ML estimates for materials that may not exist.

- Al2AsP (Pmc21), (011) surface: ML-RPBE energy of adsorption of CO (GGA-RPBE) -0.37 eV
- LuCoC (P42/mmc), neutral vacant Lu site (Va_Lu), in the lutetium-rich limit: ML-DFT-r2SCAN E_form 5.32 eV
- cubic Cs2GeF6(111) on a hexagonal MoTe2(0001) substrate: ML-r2SCAN+rVV10 with HSE06 band edges VBO (Cs2GeF6 relative to MoTe2) -4.75 eV
- K2Zn3SiP4 (Cm): ML-DFT-HSE06 estimated band gap E_g 0.84 eV
- 4H-CdBr2(0001)/cubic InAs(111)A interface: ML-r2SCAN+rVV10 (remark: this method failed a lab check) work of separation W_sep 0.24 J/m2
- tetragonal ZnF2(100) contacted by hexagonal Dy(10-11), lattice match 2: ML-r2SCAN+rVV10 with HSE06 band edges (remark: this method failed a lab check; 4f levels left out) n-type Schottky barrier height 0.46 eV
- Ba6Co5O15 (C2): ML-r2SCAN+U m_h* 13.9 m_0
- amorphous SiO2–HfO2 dielectric stack incorporating a layer of Ra–Al–O with cation fractions of 75% Ra and 25% Al: ML-DFT-r2SCAN (remark: a learned potential made the glass; this method failed a lab check; the HfO2 is largely crystalline) threshold voltage shift -0.882 V
- Sr4Ta2O9 (P63/m), neutral O vacancy, O-rich: ML-DFT-r2SCAN E_form 6.27 eV
- AgAu2SnTe4 (I41/amd): ML-r2SCAN+rVV10 bulk elastic modulus 62 GPa
- amorphous As24Ge23Se53: ML-r2SCAN+D3 (remark: a learned potential made the glass) formation energy per atom -0.08 eV atom⁻¹
- Sc3Mn3Ga4Sb2Pd (P-3m1): ML-DFT-r2SCAN estimated band gap E_g 0.00 eV